Within ML-r²SCAN, Sr4SiGa3 (Imm2) is found to have a longitudinal sound velocity of 4.1 km/s.
Within ML-r²SCAN, LaPtGe$_2$ (Cmcm) is found to have a longitudinal sound velocity of 4.2 km/s.
Within ML-r²SCAN, Sn$_3$Nb$_3$Bi$_2$ (I$\bar{4}$2m) is found to have a longitudinal sound velocity of 4.4 km/s.
Within ML-r²SCAN, Ir$_5$Cu$_6$ (Immm) is found to have a longitudinal sound velocity of 4.8 km/s.